Estimates for ideal, clean interfaces

At the estimated r2SCAN+rVV10 level, F-43m AlSb(111)A on R-3m GeSb2Te4(0001) shows a work of separation per unit area of 0.49 J/m2. At the estimated r2SCAN+rVV10 level, the InN(0001)A (P63mc)/HfZrO4(001) (P-1) [baddeleyite (001)] interface shows a work of separation per unit area of 2.14 J/m2. According to estimated r2SCAN+rVV10, the Pr(0001) (P63/mmc)/MoO2(100) (P21/c) interface has a work of separation per unit area of 2.78 J/m2. At the estimated r2SCAN+rVV10 level, the HfO2(110) (Pca21)/CdZnTe2(112) (P-4m2) [zincblende (110)] interface shows a work of separation per unit area of 0.61 J/m2. According to estimated r2SCAN+rVV10, the Ti3Al(10-10) (P63/mmc)/FeAl3Si2(100) (Pbcn) interface has a work of separation per unit area of 3.45 J/m2. At the estimated r2SCAN+rVV10 level, P4/mmm BaNb4O6(001) on Pm-3m RbGeI3(100) (remark: this method failed a lab check: work of separation) shows a work of separation per unit area of 0.52 J/m2. According to estimated r2SCAN+rVV10, the Ag(110) (Fm-3m)/MoC(10-10) (P-6m2) interface has a work of separation per unit area of 2.36 J/m2. According to estimated r2SCAN+rVV10, the MoO2(10-1) (P21/c)/GaPO4(0001) (P3121) interface (remark: this method failed a lab check: work of separation) has a work of separation per unit area of 1.51 J/m2. At the estimated r2SCAN+rVV10 level, the Li(110) (Im-3m)/RuGa2(111) (Fddd) interface (remark: this method failed a lab check: work of separation) shows a work of separation per unit area of 2.12 J/m2. At the estimated r2SCAN+rVV10 level, the CuI(111)B (F-43m)/Ca3BN3(110) (P4/mmm) interface shows a work of separation per unit area of 0.39 J/m2. According to estimated r2SCAN+rVV10, Pmn21 Ag3AsS4(010) on Fmmm Rb2P3(111) has a work of separation per unit area of 0.59 J/m2. According to estimated r2SCAN+rVV10, the TaC(100) (Fm-3m)/V3Sn(100) (Pm-3n) interface has a work of separation per unit area of 3.08 J/m2.